Estimates from a network trained on simulations (not simulated directly).

## MgMn2Mo3O12 (Pnc2)
ML-GW (G0W0 from r2SCAN) results
estimated bandgap: 2.33 eV

## CdS0.0625Se0.3125Te0.625/InSb heterostructure on MgTe(110)
ML-HSE06 + spin-orbit coupling results
remark: this method failed a lab check
ΔEv (first layer relative to the second layer): -0.97 eV

## AgTm5CaS8 (P4_2/mmc)
ML-r²SCAN results
remark: 4f levels left out
estimated bandgap: 0.03 eV

## In0.3125Al0.6875As0.0625P0.9375/GaAs heterostructure on In0.375Al0.625As(001)
ML-HSE06 + spin-orbit coupling results
remark: this method failed a lab check
ΔEv (first layer relative to the second layer): -0.72 eV

## Np2AsTe (P63/mmc)
ML-r²SCAN results
room-temperature resistivity: 45.9 micro-ohm cm

## Ca3Sb(100) slab (I-4)
ML-r²SCAN results
work function: 2.71 eV

## Y20Mg6Co2Cu3Ru9 (Pmma)
ML-r²SCAN results
plasma frequency ωp: 2.09 eV

## Ba9Ca6Ga12P8Au10 (C2/m)
ML-r²SCAN results
estimated bandgap: 0.00 eV